Estimates for ideal, clean interfaces

## P-6m2 TaN(10-10) on Imma BaAg2(011)
ML-estimated r2SCAN+rVV10 results
work of separation (WoS): 1.33 J/m2

## TcP3(100)/K2PdCl4(111) interface
ML-estimated r2SCAN+rVV10 results
work of separation (WoS): 0.4 J/m2

## Ba2PbO4(112)/LiI(111) interface
ML-estimated r2SCAN+rVV10 results
work of separation (WoS): 0.89 J/m2

## Fm-3m ZrB12(100) on Fm-3m BaSe(100)
ML-estimated r2SCAN+rVV10 results
remark: this method failed a lab check: work of separation
work of separation (WoS): 0.95 J/m2

## WB(112)/YGe3(010) interface
ML-estimated r2SCAN+rVV10 results
work of separation (WoS): 2.92 J/m2

## Pm-3m Rb3AuO(100) on P4/nmm ThOS(001)
ML-estimated r2SCAN+rVV10 results
work of separation (WoS): 0.61 J/m2

## Ca2AsI(10-14)/Ba2PdF6(100) interface
ML-estimated r2SCAN+rVV10 results
work of separation (WoS): 1.25 J/m2

## Fd-3m LaRu2(111) on C2/c SrAl4O7(100)
ML-estimated r2SCAN+rVV10 results
remark: this method failed a lab check: work of separation
work of separation (WoS): 1.57 J/m2

## MgTe2O5(010)/Cu2ZnSiS4(010) interface
ML-estimated r2SCAN+rVV10 results
work of separation (WoS): 0.64 J/m2

## Gd2BiO2(001)/HoS(100) interface
ML-estimated r2SCAN+rVV10 results
work of separation (WoS): 2.02 J/m2

## Zr(10-10)/SrMg2Bi2(0001) interface
ML-estimated r2SCAN+rVV10 results
remark: this method failed a lab check: work of separation
work of separation (WoS): 1.84 J/m2

## P4/nmm Ba2OTe(001) on Pnma SrIn2O4(001)
ML-estimated r2SCAN+rVV10 results
work of separation (WoS): 0.79 J/m2